Compound, Symmetry, Method, 44 component of the elastic stiffness tensor in Voigt notation [GPa]
Sn2Ti3GeO8, "P-4n2, tetragonal", ML-r2SCAN+U, 20.1